Estimates for ideal, clean interfaces

* Pt2Ge (10-10) [P-62m]/NbGa3 (101) [I4/mmm] junction: surrogate r2SCAN+rVV10 ideal work of separation (W_sep) 3.4 J/m2